Compound  Symmetry  Case  Theory  Remark  Result
Hf₂Ni₃Hg intermetallic  P4mm  -  an ML model of the bands' velocities (r²SCAN, with PBEsol's spin-orbit correction)  -  unscreened plasma frequency ωp from the r²SCAN functional 3.65 eV
non-crystalline Al₂₂Ge₁₃Se₆₅  -  -  ML-r²SCAN+D3  a learned potential made the glass  formation energy per atom -0.55 eV/atom
Cd₃STe₂  P3m1  In substitutional on Cd  an ML model of the study of a defect (r²SCAN+rVV10, against HSE06's band edges)  further charges may be stable  energy of formation of the defect with the Fermi energy at the gap centre, in the growth limit that favours it -0.21 eV
CsGdZnO₃ (cesium gadolinium zinc oxide)  Cmcm  (0 1 0) slab  an ML model of the study of adsorption in HSE06+D4 (starting from r²SCAN's structures)  -  ΔE_ads(CO) at the HSE06-D4 level -0.38 eV
MgAlBiTe₄ (magnesium aluminum bismuth telluride)  P1̄  -  ML-HSE06 hybrid DFT  -  ε∞ 9.5
non-crystalline Ag₂₉Al₁₇Hf₁₅S₃₉  -  -  ML-r²SCAN+rVV10  a learned potential made the glass  modulus of elasticity in tension 63 GPa
Lu₃AlO₆ (lutetium aluminum oxide)  Ia3̄  (1 1 0) slab  ML-r²SCAN+U  -  surface energy per unit area 1.15 J m⁻²
YIrN₂ (yttrium iridium nitride)  Pnma  (0 0 1) slab  ML-r2SCAN meta-GGA  -  electron work function 4.43 eV
CaCr₄P₁₂ (calcium chromium phosphide)  Im3̄  -  ML-r²SCAN, from the Fermi surface  -  average plasma frequency ωp 1.59 eV
non-crystalline Mg₅₉N₄₁ (ρ = 2.973 g/cm³)  -  -  ML-r²SCAN+rVV10  a learned potential made the glass  formation energy per atom -0.69 eV/atom
Na2K2Cd3O5  P-1  (010) surface  ML-r2SCAN meta-GGA  -  VBM depth below vacuum 3.66 eV
amorphous Sn68Ca26As6 oxide  -  -  ML-r²SCAN+rVV10  a learned potential made the glass  modulus of elasticity in tension 104 GPa
AgCo5O8  F-43m  (100) surface  ML-r2SCAN meta-GGA  -  VBM depth below vacuum 4.86 eV
Ce₃Ge₈Ni₇Rh  R3̄m  (202̄5) slab  ML-r2SCAN meta-GGA  -  surface energy per unit area 1.28 J m⁻²
ScAlCd2O5  P-43m  (100) surface, from the bulk band edges  ML-HSE06 hybrid DFT  -  VBM depth below vacuum 6.44 eV
monolayer GeS on Ag(100)  -  -  ML-r²SCAN+rVV10  -  unrelaxed work of adhesion 0.82 J m⁻²
Ag₂WSe₄ (silver tungsten selenide)  I4̄2m  N substitutional on Se  ML-r²SCAN+rVV10 with HSE06 band edges  further charges may be stable  E(0/+1) - E_VBM 0.04 eV
Li3Mg2VSi6O18  C2/m  -  ML-r²SCAN+U  -  bulk elastic modulus 81 GPa
As₇CoHg₈Zn₈  P1  -  ML-HSE06 hybrid DFT  -  predicted bandgap 0.00 eV
Ba3Sc2UO9  I-4m2  -  ML-r2SCAN meta-GGA  -  ε∞ 4.41
bilayer ZrSeS  -  -  ML-r²SCAN+rVV10  this method failed a lab check  W_sep 0.278 J m⁻²
amorphous Hf69Si31 oxynitride with 49% N  -  -  ML-r2SCAN meta-GGA  a learned potential made the glass  static relative permittivity 18.3
Rb₂KLuBr₆ (rubidium potassium lutetium bromide)  Fm3̄m  -  ML-r²SCAN+rVV10  -  effective mass of holes 2.18 m_0
K2Ac2Mg4Zr13O34  P-1  -  ML-r2SCAN meta-GGA  -  shear modulus 48.6 GPa
TaV₄Al₃ intermetallic  Pmmm  -  ML-r2SCAN meta-GGA  -  formation energy from the elements -0.24 eV/atom
non-crystalline Sn₀.₄₁Zn₀.₃₇Ge₀.₁₉In₀.₀₃O₁.₆₁₅  -  -  ML-r²SCAN with HSE06's shift  a learned potential made the glass; this method failed a lab check  predicted Tauc optical gap 2.46 eV
stack with a mixed oxide of carbon (50%) and protactinium (50%) between amorphous SiO₂ and amorphous HfO₂  -  -  ML-r2SCAN meta-GGA  a learned potential made the glass; this method failed a lab check; the HfO2 is largely crystalline  threshold-voltage change (ΔVTH) -0.388 V
Sc₄AuNi₃ intermetallic  R3̄m  (112̄0) slab  ML-r2SCAN meta-GGA  -  electron work function 3.60 eV
two-layer ScNbS₄  -  -  ML-r²SCAN+rVV10  this method failed a lab check  W_sep 0.296 J m⁻²
non-crystalline Si₀.₄₆Y₀.₄₂Sc₀.₁₂OxNy (N/(N+O) = 0.05)  -  -  ML-r2SCAN meta-GGA  a learned potential made the glass  formation energy per atom -3.30 eV/atom
Fm3̄m CdF₂(111)/Pm3̄m SrTiO₃(100)  -  -  ML-r²SCAN+rVV10  this method failed a lab check  ideal work of separation 1.12 J m⁻²
Ga₃Li₂O₈Sb  P4₃32  (1 1 0) slab  ML-r2SCAN meta-GGA  -  VBM depth below vacuum 6.53 eV